# A fitted model's guesses for known or invented materials

non-crystalline Si₂₁.₄B₈.₆Al₅.₇O₆₄.₃ was studied in ML-r²SCAN+rVV10 (remark: a learned potential made the glass), where its per-atom formation energy equals -2.89 eV atom⁻¹.

Within ML-r²SCAN+rVV10, amorphous P52Ca25La23 oxide (remark: a learned potential made the glass) is found to have a per-atom formation energy of -3.08 eV atom⁻¹.

non-crystalline Si₁₉.₄Ti₈.₆Ca₇.₉O₆₄ was studied in ML-r²SCAN+rVV10 (remark: a learned potential made the glass), where its per-atom formation energy equals -3.15 eV atom⁻¹.

non-crystalline Hf₂₁.₈Lu₁₁.₃Ti₂.₁O₆₄.₈ was studied in ML-r²SCAN+rVV10 (remark: a learned potential made the glass), where its per-atom formation energy equals -3.73 eV atom⁻¹.

Within ML-r²SCAN+rVV10, non-crystalline Y₂₃.₈Lu₁₈Si₃.₁O₂₇.₆N₂₇.₆ (remark: a learned potential made the glass) is found to have a per-atom formation energy of -2.62 eV atom⁻¹.

Within ML-r²SCAN+rVV10, non-crystalline Si₁₈Al₁₁.₁Mg₉.₂O₆₁.₈ (remark: a learned potential made the glass) is found to have a per-atom formation energy of -3.04 eV atom⁻¹.

Within ML-DFT-r2SCAN, amorphous iron-tantalum-boron (68 at.% Fe, 17 at.% Ta and 15 at.% B) (remark: a learned potential made the glass) is found to have a per-atom formation energy of 0.05 eV atom⁻¹.

Within ML-r²SCAN+rVV10, amorphous Ge7Se61Ga32 (remark: a learned potential made the glass) is found to have a per-atom formation energy of -0.48 eV atom⁻¹.

non-crystalline SiCN:H (64 at.% Si, 10 at.% C, 18 at.% N and 8 at.% H, 2.586 g/cc) was studied in ML-r²SCAN+rVV10 (remark: a learned potential made the glass), where its per-atom formation energy equals -0.13 eV atom⁻¹.

Within ML-r²SCAN+rVV10, non-crystalline tungsten-hydrogen (96 at.% W and 4 at.% H, 2.799 g/cc) (remark: a learned potential made the glass) is found to have a per-atom formation energy of 0.57 eV atom⁻¹.

non-crystalline calcium-cobalt-nitrogen (45 at.% Ca, 35 at.% Co and 20 at.% N) was studied in ML-DFT-r2SCAN (remark: a learned potential made the glass), where its per-atom formation energy equals -0.26 eV atom⁻¹.

Within ML-r²SCAN+rVV10, amorphous Nb83Ta10Ti7 oxide (remark: a learned potential made the glass) is found to have a per-atom formation energy of -2.89 eV atom⁻¹.